# Predictions of a model fitted to DFT for materials that may not exist (not first-principles results)

formula; space group; system; method; remark; result
MgTe (magnesium telluride); R3m, No. 160; Vac_Te defect; ML-HSE06; further charges may be stable; transition level above valence band (0/-1) 2.9 eV
Ag2MgSnS4; I-4, No. 82; Al_Mg defect; ML-DD-RSH-CAM; further charges may be stable; transition level above valence band (+1/0) 2.5 eV
P-doped Ru at 450 K; -; -; ML-r²SCAN; -; free energy of segregation to grain boundaries -1.4 eV
SnS2 (stannic sulfide); P63mc, No. 186; N_S defect; ML-r²SCAN+rVV10 with HSE06 band edges; further charges may be stable; transition level above valence band (0/-1) 1.4 eV
amorphous Si60La31Ti9 oxynitride with 24% N; -; -; an ML model of a learned potential; -; density 4.0 g/cm³
CaScAuSn; F-43m; Sc and Au on each other's sites, charge: 0; ML-r²SCAN; -; energy to exchange two nearby atoms 1.5 eV
Hf6Si8Ge4Rh6W3; P-3m1, No. 164; (01-11) facet; ML-r²SCAN; -; adsorption energy of O by r2SCAN -2.0 eV
Lu2Ti3O7Se2; Pbcm, No. 57; -; ML-HSE06; -; formation energy -3.0 eV/atom
V5Co8; R-3m, No. 166; -; ML-r²SCAN; -; bulk modulus 193 GPa
La2Hf2O7(110) [Fd-3m] with a Pd2B(101) [Pnnm] overlayer; -; -; ML-r²SCAN+rVV10 with HSE06 band edges; this method failed a lab check; electron barrier 2.8 eV
Bi0.5La0.5LuO3/CaTi0.25Zr0.75O3 heterostructure, (001) orientation, at the in-plane lattice constant of BaZrO3; -; -; an ML model of a dielectric-dependent hybrid with spin–orbit coupling; this method failed a lab check; hole barrier from the first layer into the second 0.9 eV
amorphous SiC (atomic ratio Si:C = 58:42, ρ = 2.680 g/cm³); -; -; ML-r²SCAN+rVV10; a learned potential made the glass; Young's modulus 230 GPa